A fitted model's guesses for possibly hypothetical materials:

formula & theory & remark & n-type SBH [eV] \\
\hline
Au (111)/perovskite CaSnO$_3$ (010) interface & ML-r2SCAN+rVV10 with HSE06 band edges & this method failed a lab check & 1.71 \\